Approximate values from a learned model for real and hypothetical materials.

Calculations on amorphous Al2O3–Y2O3–SiO2 (36.2 mol% Al2O3, 36.2 mol% Y2O3, 27.6 mol% SiO2) with ML-r2SCAN (remark: a learned potential made the glass) yield an energy of formation of -3.40 eV atom⁻¹.